Surrogate-model predictions

Task: estimate the estimated r²SCAN+rVV10 result for Pm-3m FeNi3(100) on Pm-3m Ni3Si(110).
Answer: work per unit area to separate the interface into two free surfaces 4.92 J/m2

Task: estimate the estimated r²SCAN+rVV10 result for pentaniobium trisilicide (101) deposited on potassium chloride (110) (remark: this method failed a lab check: work of separation).
Answer: work per unit area to separate the interface into two free surfaces 0.73 J/m2

Q: What does estimated r²SCAN+rVV10 give for Pm-3m MgAu(110) on Pnnm OsP2(010) (remark: this method failed a lab check: work of separation)?
A: The work per unit area to separate the interface into two free surfaces is 1.82 J/m2.

Q: What does estimated r²SCAN+rVV10 give for Pd<sub>2</sub>B(010) deposited on palladium diantimonide (111)?
A: The work per unit area to separate the interface into two free surfaces is 2.44 J/m2.

Q: What does estimated r²SCAN+rVV10 give for TmTl(111) deposited on tantalum disilicide (10-10)?
A: The work per unit area to separate the interface into two free surfaces is 2.8 J/m2.

Task: estimate the estimated r²SCAN+rVV10 result for the interface between lanthanum(001) and fluorite-structured calcium fluoride (110) (remark: this method failed a lab check: a work of adhesion's change between two substrates).
Answer: reversible work per unit area to separate the interface into two free surfaces 0.62 J/m2

Q: What does estimated r²SCAN+rVV10 give for P63/mmc La(0001) on P4/mmm TaRu(101)?
A: The work per unit area to separate the interface into two free surfaces is 2.97 J/m2.

Q: What does estimated r²SCAN+rVV10 give for titanium(0001) deposited on gallium phosphide (100) (remark: this method failed a lab check: work of separation)?
A: The work per unit area to separate the interface into two free surfaces is 3.65 J/m2.